monoclinic Gd4As2PdPt2S12 (C2/c)
functional: ML-r2SCAN + spin-orbit coupling
SOC-corrected r2SCAN band gap: 1.10 eV

MoCr2Ge6 (C222)
functional: ML-r2SCAN + spin-orbit coupling
SOC-corrected r2SCAN band gap: 0.15 eV